Estimates from a network trained on simulations for known or invented materials.

crystal & space group & method & result \\
\hline
Cs3 F6 Rh1 & Fm3̄m & ML-hybrid DFT (HSE06) & estimated SOC-corrected minimum direct gap 4.58 eV \\
Ir2 Mg1 O4 & Fd3̄m & ML-hybrid DFT (HSE06) & estimated direct band gap 3.13 eV \\
Li3 P1 S3 & Cc & ML-r2SCAN shifted to the HSE06 gap & real part of the refractive index for E ∥ c at 589 nm 2.19 \\
Au1 K2 Sb1 & Cmcm & ML-r2SCAN+rVV10 & c-axis hole mass mh,c 0.93 m_0 \\
Li4PbO4 & P-1 & ML-hybrid DFT (HSE06) & estimated SOC-corrected minimum direct gap 3.03 eV \\
B24 Ba3 F8 Li6 Rb2 & P4/mmm & ML-r2SCAN+rVV10 & density 3.41 g/cm^3 \\
P-3m1 Ti2O(01-11) on P63/mmc MoSe2(0001) & - & ML-r2SCAN+rVV10 & interface dipole (ID) -0.89 eV \\
cubic Sr₃Al₂O₆ & - & ML-r2SCAN and r2SCAN+rVV10 & vibrational part of the static dielectric constant 7.9 \\